# Predictions of a model fitted to DFT

ML-r²SCAN+rVV10 gives 2L-VCl2 (remark: this method failed a lab check) an ideal work of separation of 0.203 J m⁻².